Estimates, from a fitted model

ML-estimated band gap [eV]:
Tl2EuGeS4 1.9
CeTlS2 [R-3m] 1.9
TeLi0.5Tl1.5S 0.9
AgSmSiS4 2.9
Ca2V4(TeO6)3 2.6
Sn0.2Ru0.8S1.95 0.78
SrZr0.9S0.1O3 5.0
Rb2Hg3I8 2.5